The following values are all machine-learning estimates of the named functional's results, rather than calculations or measurements. Some random noise has been added.

ML-predicted HSE06 predicts the complex binding energy (neutral defects, energy cost of separating the pair) for a complex of a copper dopant on a silicon site and the cobalt interstitial in zinc blende Si$_{0.5}$Ge$_{0.5}$ (compositionally ordered alloy) to be 1.5 eV.
ML-predicted HSE06 puts the complex binding energy (neutral pair from neutral constituents, isolated defects minus complex) for the bismuth–cadmium complex (Bi(N)–Cd(B)) in h-boron nitride at 4.1 eV.
In the case of a single sulfur atom replacing Si in the interfacial region of YRh (relaxed from COD 2310893)/Si(001) (remark: an idealized interface), the bulk-to-interface segregation energy from ML-predicted r2SCAN is -2.5 eV.
According to ML-predicted r2SCAN+rVV10, the work of adhesion (energy per area to part the interface into relaxed surfaces, leaving the impurity where the energy is lower) for Pb(111) bonded to MoSi2(001) with hydrogen at 1.44 monolayer coverage in between (remark: this method has passed no lab check, and failed one on pairs that react) equals 0.39 J/m².
The ML-predicted r2SCAN value of the interfacial segregation energy (energy at the preferred interface site, taking the semiconductor interior as zero) for substitutional nitrogen at the interface of Si(001) with an overlayer of LaZn4 (remark: an idealized interface) is about -2.4 eV.
Property: relaxed separation work; system: the Al(001)-on-rutile-type TiO2(110) interface carrying aluminum impurities at 1.3e15 cm⁻² (remark: this method failed a lab check: a work of adhesion's change between two substrates); ML-predicted r2SCAN+rVV10 value: about 1.6 J/m².
For Cu(001) deposited over an amount of chromium equivalent to 0.67 ML on B-terminated TiB2(0001) (remark: this method has passed no lab check, and failed one on pairs that react), we find the ML-predicted r2SCAN+rVV10 relaxed work of separation (cost per unit area of detaching the film, with the impurity on the more favourable face) to be 4.41 J/m².
For the relaxed separation work (lower of the values for leaving the impurity on the film or on the substrate) of Fe(110)/Sc2O3(110) with manganese at an areal density of 7.3 nm^-2 between film and substrate (remark: not checked against measurements), ML-predicted r2SCAN yields 2.4 J/m².
Here the relaxed work of separation for Ag(111) in contact with W2C(101) across an interface containing silicon at 12.9 atoms per nm² (remark: this method has passed no lab check, and failed one on pairs that react) is given by ML-predicted r2SCAN+rVV10 as about 1.8 J/m².
For an extra hydrogen atom between lattice sites located at the Si(111)/NbPt2 boundary (remark: an idealized interface), we find the ML-predicted r2SCAN segregation energy per dopant atom to be about -0.76 eV.
For an interface between Ga and SiGe(001) containing one phosphorus atom in place of a host Si atom (remark: an idealized interface), the interface segregation energy at the ML-predicted r2SCAN level of theory is -1.1 eV.
For F_{P}-Bi_{P} in gallium phosphide GaP, the ML-predicted HSE06 pairing energy for neutral pair from neutral constituents (energy cost of separating the pair) is about 0.3 eV.
Entry for the Pb(001)/TaSi2(10-11) interface with sulfur at 0.89 monolayer coverage (remark: not checked against measurements): ML-predicted r2SCAN interfacial work of separation (both surfaces relaxed, impurity retained by the one that binds it more strongly) = 0.1 J/m².
Checked the ML-predicted HSE06 E_bind (positive = bound) for neutral pair from neutral constituents for B at the Ga position next to Be at the Ga position (B_Ga–Be_Ga) in 3C-GaP and got 0.1 eV.
We report the ML-predicted r2SCAN interfacial segregation energy for the sodium interstitial at the boundary between Si(001) and a film of amorphous Sc0.9Hf0.1O1.55 (remark: an idealized interface; a learned potential made the glass) as about -2.6 eV.
Going by ML-predicted HSE06, the stepwise interstitial binding energy for a single zinc interstitial bound to a vacant site bordered by two C in substitutional positions in α-Ge (remark: all defects neutral) should be about 5.1 eV.
